YB2/AlN(10-10) was studied in ML-DFT-r2SCAN, where its interface energy equals 2.10 J/m².

TiGa3 on AlN(000-1) was studied in ML-DFT-r2SCAN, where its interface energy equals 1.82 J/m².

AuIn2/BAs(110) was studied in ML-DFT-r2SCAN, where its interface energy equals 1.30 J/m².

MoP/AlAs(001) was studied in ML-DFT-r2SCAN, where its interface energy equals 1.51 J/m².

ZrCr2/InGaP2(001) was studied in ML-DFT-r2SCAN, where its interface energy equals -0.61 J/m².

RhBi/CdSe(0001) was studied in ML-DFT-r2SCAN, where its interface energy equals 0.42 J/m².

Within ML-DFT-r2SCAN, Ti2N/Si(100), with Er segregation is found to have an interface energy of 0.78 J/m².

Within ML-DFT-r2SCAN, MoN on GaN(000-1) is found to have an interface energy of -2.00 J/m².

MoNi3 on Ge(001) was studied in ML-DFT-r2SCAN, where its interface energy equals 0.60 J/m².

Pd2As/GaN(0001) was studied in ML-DFT-r2SCAN, where its interface energy equals 1.38 J/m².

Within ML-DFT-r2SCAN, MoPt2Si3/InP(110) is found to have an interface energy of 0.84 J/m².

Within ML-DFT-r2SCAN, Ti2AlC/CdTe(110) is found to have an interface energy of 0.03 J/m².

V3Rh/β-Ga2O3(001) was studied in ML-DFT-r2SCAN, where its interface energy equals 0.24 J/m².

Rh2Si on ZnO(0001) was studied in ML-DFT-r2SCAN, where its interface energy equals 1.02 J/m².

Within ML-DFT-r2SCAN, Cr3Ga/Ge(110) is found to have an interface energy of 1.49 J/m².

Lu5Si3/BP(110) was studied in ML-DFT-r2SCAN, where its interface energy equals 0.60 J/m².